Learned estimates of DFT results for known or invented materials (not calculations):

Formula; Space group; System; Functional; Result
Ac₁₀Ga₆CuAg₇; #38; -; ML-r²SCAN; spin polarisation of current -1 %
Ca3SrON2; P4/mmm; at 300 K; ML-r²SCAN; lattice thermal conductivity in 100 nm grains 3.7 W/(m K)